Machine-learning estimates, not calculations

Compound & Space group & Case & Theory & Result \\
\hline
θ-Al2O3 & C2/m & N_O substitutional defect paired with Cu at an interstitial site at nearest-neighbour distance & estimated HSE06 & binding energy (positive if they attract) (Fermi level at mid-gap) 1.23 eV \\
monoclinic HfO2 & P21/c & single O atom replacing Hf in the first coordination shell of interstitial Li & ML-predicted HSE06 & binding energy in the neutral charge state 3.76 eV \\
diamond-cubic Ge & - & N_Ge-Te_Ge pair & surrogate HSE06 & association energy for N_Ge(-1) + Te_Ge(+2) → N_Ge–Te_Ge(+1) 1.77 eV \\
wurtzite AlN & - & Sr_Al-Zr_Al pair & ML-HSE06 & stabilization energy of the pair in Sr_Al(0) + Zr_Al(+1) → Sr_Al–Zr_Al(+1) 0.27 eV \\
3C-SiC & - & complex of a phosphorus atom occupying a silicon site and a Fe_i interstitial & surrogate HSE06 & defect-pair binding energy for P_Si(+1) + Fe_i(0) → P_Si–Fe_i(+1) 0.05 eV \\
diamond cubic Si & Fd-3m & complex of substitutional Bi on the Si sublattice and a Mn interstitial & ML-estimated HSE06 & binding energy associated with Bi_Si(+1) + Mn_i(0) → Bi_Si–Mn_i(+1) 0.17 eV \\
wurtzite GaN & P63mc & Hf occupying one Ga site paired with Nb substituting for Ga at nearest-neighbour distance & ML-HSE06 & binding energy (positive if they attract) (Hf_Ga(+1) + Nb_Ga(+2) → Hf_Ga–Nb_Ga(+3)) -0.79 eV \\